Machine-learning estimates, not calculations

An As substitutional on N adjacent to Li in an interstitial position in w-aluminum nitride was studied in ML-estimated HSE06 hybrid DFT (remark: shallow levels aren't counted), where its (4+/3+) CTL above the VBM equals 0.08 eV.